Estimated by a model fitted to DFT

According to ML-predicted r²SCAN+rVV10, Fm-3m ScS(100) on top of P-4m2 InGaP2(001) [zincblende (100)] (remark: this method failed a lab check: work of separation) has an ideal work of separation of 0.95 J m⁻². At the ML-predicted r²SCAN+rVV10 level, Pnma Ni2Ge(100) on top of R-3m SrCeN2(10-14) (remark: this method failed a lab check: work of separation) shows an ideal work of separation of 2.37 J m⁻². According to ML-predicted r²SCAN+rVV10, Pm-3m YPd3(111) on P-3m1 HfTe2(0001) has an ideal work of separation of 1.33 J m⁻². According to ML-predicted r²SCAN+rVV10, Pm-3n W(110) on P-6m2 MoC(10-10) has an ideal work of separation of 5.76 J m⁻². According to ML-predicted r²SCAN+rVV10, P63/mmc Lu(10-11) on top of Pbam Y4C5(100) has an ideal work of separation of 2.36 J m⁻². At the ML-predicted r²SCAN+rVV10 level, P63/mmc PtSb(10-11) on top of R3m NiS(11-20) shows an ideal work of separation of 1.35 J m⁻². According to ML-predicted r²SCAN+rVV10, Pm-3m SrHg(111) on top of Fm-3m Rb2O(111) (remark: this method failed a lab check: work of separation) has an ideal work of separation of 0.59 J m⁻². According to ML-predicted r²SCAN+rVV10, P4/mbm YB4(110) on top of P6322 Ni3N(11-21) has an ideal work of separation of 3.78 J m⁻². According to ML-predicted r²SCAN+rVV10, Amm2 BaTiO3(010) on I4/mmm Pr2O2Te(103) has an ideal work of separation of 1.27 J m⁻². According to ML-predicted r²SCAN+rVV10, P63/mcm Zr5Si3(10-10) on top of P4/mbm Hf3Ge2(100) has an ideal work of separation of 3.32 J m⁻². At the ML-predicted r²SCAN+rVV10 level, CuZn(110) on TiAl-ended Ti3AlN(111) (antiperovskite structure) (remark: this method has passed no lab check, and failed one on pairs that react) shows an ideal work of separation of 3.34 J m⁻². According to ML-predicted r²SCAN+rVV10, Fd-3m MgCu2(111) on top of Pm-3m VTc(111) has an ideal work of separation of 3.55 J m⁻². According to ML-predicted r²SCAN+rVV10, P63/mmc Zr(0001) on top of P63/mmc Nb4AlC3(0001) has an ideal work of separation of 4.52 J m⁻². At the ML-predicted r²SCAN+rVV10 level, P63/mmc PdTe(10-10) on top of F-43m GaP(100) (remark: this method failed a lab check: work of separation) shows an ideal work of separation of 1.33 J m⁻². At the ML-predicted r²SCAN+rVV10 level, Im-3m W(100) on P4/nmm LaSF(001) (remark: this method failed a lab check: work of separation) shows an ideal work of separation of 2.01 J m⁻². According to ML-predicted r²SCAN+rVV10, Im-3m Cr(110) on top of Pm-3n W(100) has an ideal work of separation of 4.99 J m⁻². According to ML-predicted r²SCAN+rVV10, Fd-3m La2Zr2O7(110) on top of Fm-3m MgS(100) has an ideal work of separation of 0.87 J m⁻². According to ML-predicted r²SCAN+rVV10, Pm-3m TmAu(111) on top of R-3m Bi2GeTe4(0001) (remark: this method failed a lab check: work of separation) has an ideal work of separation of 1.78 J m⁻². At the ML-predicted r²SCAN+rVV10 level, P63/mmc Ti2AlN(0001) on top of I4/mcm Hf2Si(211) shows an ideal work of separation of 4.3 J m⁻². According to ML-predicted r²SCAN+rVV10, Fddd TiGe2(001) on top of I-42d SiO2(101) (remark: this method failed a lab check: work of separation) has an ideal work of separation of 2.06 J m⁻². At the ML-predicted r²SCAN+rVV10 level, Pm-3m TbZn(100) on top of P42/mnm TaO2(100) shows an ideal work of separation of 2.65 J m⁻². At the ML-predicted r²SCAN+rVV10 level, Fm-3m Co(111) on top of F-43m CdTe(110) (remark: this method failed a lab check: work of separation) shows an ideal work of separation of 1.28 J m⁻². At the ML-predicted r²SCAN+rVV10 level, Fm-3m NdTe(100) on top of P63/mmc Cd(0001) shows an ideal work of separation of 0.88 J m⁻². According to ML-predicted r²SCAN+rVV10, R-3 MgPdF6(01-12) on top of Pbca HfO2(010) has an ideal work of separation of 1.49 J m⁻².